Estimates, from a fitted model

Table. ML-estimated average atomic volume [Å³].
NaCr2Bi3SeO7: 14.18
Rb2RuF6: 16.58
Ag2S4SnTl2: 24.7
NaBC2F8: 13.48
CsNaZrF6: 17.33
K4SnP4S12: 26.0
BaY2CoSe5: 25.3
LiAlAgF6: 11.37